{"formula": "Zr2Al7C3N4", "sg": "#10", "xc": "ML-DFT (r2SCAN)", "predicted band gap [eV]": 0.00}